{"formula": "Ba3Hf4ZrMnSb5", "sg": "Fm-3m, no. 225", "xc": "ML-r²SCAN", "N(EF) with SOC [per eV per atom]": 0.478}